Estimated by a model fitted to DFT

Crystal & Method & Remark & Work of separation [J/m²] \\
\hline
Fm-3m LaMg3(111) on Fm-3m Na2Te(111) & ML-estimated r2SCAN+rVV10 & this method failed a lab check: work of separation & 0.9 \\
Tb (10-10)/CaTi2O4 (021) & ML-estimated r2SCAN+rVV10 & - & 3.1 \\
V2AlC (0001)/TmIn3 (110) & ML-estimated r2SCAN+rVV10 & - & 3.1 \\
Ta2B (101)/Ca2Ge (001) & ML-estimated r2SCAN+rVV10 & this method failed a lab check: work of separation & 2.1 \\
LaNbO4 (010)/Ho2O2Se (01-11) & ML-estimated r2SCAN+rVV10 & - & 1 \\
PtIn2 (111)/BaCu2S2 (001) & ML-estimated r2SCAN+rVV10 & this method failed a lab check: work of separation & 1.5 \\
Pt(111) on TiSi2(111) (C54 structure) & ML-estimated r2SCAN+rVV10 & this method has passed no lab check, and failed one on pairs that react & 4.1 \\
TaB (001)/KCl (110) & ML-estimated r2SCAN+rVV10 & this method failed a lab check: work of separation & 0.8 \\
NiGe (101)/NaHoS2 (0001) & ML-estimated r2SCAN+rVV10 & this method failed a lab check: work of separation & 0.5 \\
Hf (10-10)/YSi (111) & ML-estimated r2SCAN+rVV10 & - & 2.8 \\
Nb2C (100)/Li (100) & ML-estimated r2SCAN+rVV10 & - & 2.2 \\
MoP (10-11)/LaAsTe (101) & ML-estimated r2SCAN+rVV10 & this method failed a lab check: work of separation & 1.4 \\
Ir4Si5 (001)/TmMg (100) & ML-estimated r2SCAN+rVV10 & - & 3.8 \\
TiN (100)/MnAs (10-11) & ML-estimated r2SCAN+rVV10 & - & 1.3 \\
Zr3AlN (010)/Ti2N (110) & ML-estimated r2SCAN+rVV10 & - & 3.6 \\
Pm-3m CoAl(111) on Fm-3m RbF(100) & ML-estimated r2SCAN+rVV10 & this method failed a lab check: work of separation & 0.5 \\
Ni2Si (001)/TaN (10-10) [P-62m] & ML-estimated r2SCAN+rVV10 & - & 3.8 \\